ML-r²SCAN with HSE06 band edges predicts that the AlGaN2(0001)–TiZn3 interface (remark: this method failed a lab check) has a Schottky barrier height for electrons of 1.06 eV.
ML-r²SCAN predicts that Pd8TiAl2 (space group C2/m, no. 12) has a plasma frequency ω_p of 3.52 eV.
ML-r²SCAN predicts that the a-SiO2/a-HfO2 heterostructure with a ternary oxide interlayer of 75 cation% Ag and 25 cation% In (remark: a learned potential made the glass; this method failed a lab check; the HfO2 is largely crystalline) has a ΔVt of -0.812 V.
ML-r²SCAN predicts that amorphous Sb25As49Se26 (remark: a learned potential made the glass) has a low-frequency dielectric constant of 23.2.
ML-r²SCAN gives the (001) surface of Ni3SnSe4 (space group C2/m, no. 12) an E_surf of 0.29 J/m2.
ML-r²SCAN+rVV10 gives zinc tantalum potassium oxide glass (Zn0.52Ta0.26K0.22O1.28) (remark: a learned potential made the glass) an E of 63 GPa.
ML-r²SCAN+D4 gives MgTi3V2Si2O16 (space group P21/c) an E_f of -3.00 eV/atom.
ML-r²SCAN+U+rVV10 and HSE06 predicts that scandium(III) chloride (space group P-1, no. 2) has an ε_∞ of 3.19.
ML-r²SCAN with hybrid band edges gives amorphous Y0.8Al0.2O1.5 on Ge (remark: a learned potential made the glass; this method failed a lab check) an electron barrier height of 2.67 eV.
ML-r²SCAN predicts that In4IrPd3Au6 (space group I4/mmm, no. 139) has a predicted band-gap energy of 0.00 eV.
ML-r²SCAN+rVV10 with HSE06 band edges predicts that the ZrTe2/1L-BiOI contact (remark: this method failed a lab check) has a Schottky barrier height for electrons of 0.18 eV.
ML-r²SCAN gives TlRu(PO4)2 (space group R-3, no. 148) a m_e* of 3.2 mₑ.
ML-r²SCAN gives a pair of In_Zn and Zn_In antisite defects in SrZnIn3 (space group I-4m2, no. 119) (charge: 0) a formation energy of a close antisite pair of 0.08 eV.
ML-r²SCAN+rVV10 predicts that Rb9NbTe4S9 (space group Cmc21, no. 36) has a m_e* of 2.54 mₑ.
ML-r²SCAN predicts that glassy Ta-B (38 at.% B, balance Ta) (remark: a learned potential made the glass; the modulus is about 15% above a fully relaxed glass's) has an E of 257 GPa.
ML-r²SCAN with HSE06 band edges predicts that the InAlP2(001)–ZrNi interface (remark: this method failed a lab check) has a Schottky barrier height for electrons of 0.94 eV.
ML-r²SCAN+rVV10 predicts that CaGeN2(001)/Si(110), lattice match 4 (remark: this method failed a lab check) has an ideal work of separation of 2.69 J/m2.
ML-r²SCAN+rVV10 predicts that BaMg2Sb2(0001)/ZnGa2O4(110) (remark: this method failed a lab check) has an ideal work of separation of 1.38 J/m2.
ML-r²SCAN and PBEsol+U predicts that CuMn2GaO6 (space group C2/c, no. 15) has a static dielectric constant of 14.6.
ML-r²SCAN with hybrid band edges gives the Er0.6Ga0.4O1.5/4H-SiC heterojunction (remark: a learned potential made the glass; this method failed a lab check; 4f levels left out) an electron barrier height of -0.21 eV.
ML-r²SCAN gives Ti3Co2Pd (space group P4/mmm) a plasma frequency ω_p of 3.64 eV.
ML-r²SCAN and r²SCAN+rVV10 predicts that Cs2RbDy3Zn3Te9 (space group P2221, no. 17) has a static dielectric constant of 12.2.
ML-r²SCAN predicts that MgBeS2 (space group Pmc21, no. 26) has an ε_∞ of 4.33.
ML-r²SCAN gives a film of crystalline Zr3NbC4 on HfO2 (remark: a learned potential made the glass) an unrelaxed W_sep of 1.72 J/m2.
ML-r²SCAN+U predicts that SrNi2(PO4)2 (space group Cm, no. 8) (remark: without LO-TO splitting) has a highest phonon wavenumber at q = 0 (without LO–TO splitting) of 1137 cm-1.
ML-r²SCAN predicts that the (10-10) surface of Be3SiV2 (space group R-3, no. 148) has a WF of 4.45 eV.
ML-r²SCAN predicts that the a-SiO2/a-HfO2 heterostructure with a ternary oxide interlayer of 75 cation% Y and 25 cation% Na (remark: a learned potential made the glass; this method failed a lab check; the HfO2 is largely crystalline) has a ΔVt of -0.820 V.
ML-r²SCAN gives AlSi2C2N (space group P312) an E_f of -0.60 eV/atom.
ML-r²SCAN predicts that the (001) surface of LaPd4P2 (space group P42/mnm, no. 136) has a WF of 3.15 eV.
ML-r²SCAN with HSE06 band edges gives the CdSe(0001)–RhGe interface (remark: this method failed a lab check) a Schottky barrier height for electrons of -0.02 eV.
an ML model of the study of adsorption in HSE06+D4 (starting from r²SCAN's structures) predicts that the (001) surface of C16H15NO8 (space group P-1, no. 2) has a HSE06-D4 adsorption energy of OH of 1.50 eV.
ML-HSE06+SOC gives In0.375Al0.625As/In0.25Ga0.75As0.5Sb0.5 on InP(001) (remark: this method failed a lab check) a conduction band offset of In0.25Ga0.75As0.5Sb0.5 with respect to In0.375Al0.625As of -0.31 eV.